Estimates, from a fitted model

Columns: ML-estimated coefficient of thermal conductivity [W/m·K]; ML-estimated formation enthalpy [eV/atom]
BiCsEu: 1.0 -0.87
CoCu₂Sn: 51 -0.01
LiZn2GaHg2Te6: 0.8 -0.47
Sr₀.₂Ca₀.₈F₂: 4.3 -4.24
HgS₀.₁Se₀.₉: 0.66 -0.23
Cd₂Si (Fm3̄m): 10 0.03
CoSe₈Ta₄: 2.0 -0.87
Al2GeO5: 8 -2.93
Lu₃Pd₂: 13 -0.80
F₅Pb₂Rb: 0.71 -2.47
Tl₉BiTe₁.₈S₄.₂: 0.36 -0.33
Cl₂NaO₃SiY: 2.2 -3.00
F₄Se (P2₁2₁2₁): 1.3 -1.70
CoGa₅Sc: 41 -0.45
LaSeCl: 1.4 -2.50
Ir₀.₀₂Bi₁.₉₈O₃: 1.2 -1.20